Predictions of a model fitted to DFT (not first-principles results)

| Compound | Space group | System | Theory | Remark | Result |
|---|---|---|---|---|---|
| (100) tetragonal Zn3HfMg2 surface | P4/mmm | - | ML-DFT-r2SCAN | - | work function 3.94 eV |
| rhombohedral ZrSc3K3S8 | R-3m | N on the S site | ML-r2SCAN+rVV10 with HSE06 band edges | further charges may be stable | transition level above valence band (0/-1) 0.32 eV |
| RbBaLa4ScMoO12 | F-43m | - | ML-DFT-r2SCAN | - | predicted band gap 2.61 eV |
| CaCoO4 | P212121 | - | ML-r2SCAN+U | - | hole mass 7.9 m_e |
| orthorhombic Ga6Y4O15 | Ima2 | - | ML-DFT-r2SCAN | - | mean lattice thermal conductivity with one isotope of each element at 300 K by the Boltzmann equation in r2SCAN 1.68 W/(m K) |
| Ta2Ni(211) [I4/mcm]/CdAs2(100) [I4122] | - | - | ML-r2SCAN+rVV10 with HSE06 band edges | this method failed a lab check | electron barrier 0.13 eV |
| a-MgO0.73N0.18 on a single-layer MoTe2 substrate | - | - | ML-r2SCAN with hybrid band edges | a learned potential made the glass; this method failed a lab check | electron barrier 1.75 eV |
| triclinic Bi2SbI3Br6Cl3 | P-1 | - | ML-r2SCAN+rVV10 | - | hole mass 4.7 m_e |